{"formula": "gamma-Rh2SrAs2(112) slab", "xc": "ML-r2SCAN", "workfunction [eV]": 3.9}